# Surrogate-model predictions for materials that may not exist (not calculations)

According to ML-r²SCAN with HSE06's shift, amorphous ZnO-In₂O₃-SnO₂-WO₃ (molar ratio 44.6:14.3:27.4:13.7) (remark: a learned potential made the glass; this method failed a lab check) has an estimated Tauc gap of 2.97 eV.